formula  method  interface energy E_int [J/m2]
YCu5 deposited on Ge(110)  ML-DFT-r2SCAN  0.26
WSi2 deposited on Ge(110)  ML-DFT-r2SCAN  1.78
Y5Si3 deposited on CdSe(0001)  ML-DFT-r2SCAN  -1.73
TiCu deposited on Si(001), with Te segregated at the interface  ML-DFT-r2SCAN  -0.03
IrSn2 deposited on AlGaN2(10-10)  ML-DFT-r2SCAN  2.03
TiC deposited on AlGaAs2(001)  ML-DFT-r2SCAN  0.78
Pd deposited on diamond(110)  ML-DFT-r2SCAN  3.78
ScIn3 on BeTe(001)  ML-DFT-r2SCAN  0.05
Cr3Ge deposited on AlGaAs2(110)  ML-DFT-r2SCAN  1.81
ZrNi deposited on N-terminated diamond(001)  ML-DFT-r2SCAN  1.63
Au2Ga deposited on BAs(001)  ML-DFT-r2SCAN  0.41
Ba deposited on GaN(000-1)  ML-DFT-r2SCAN  0.75
RhSn2 deposited on SiGe(110)  ML-DFT-r2SCAN  0.71
ErS deposited on AlGaN2(000-1)  ML-DFT-r2SCAN  0.59
YS on Si(001), with segregated Al  ML-DFT-r2SCAN  0.65
ScAl3 deposited on AlAs(110)  ML-DFT-r2SCAN  0.85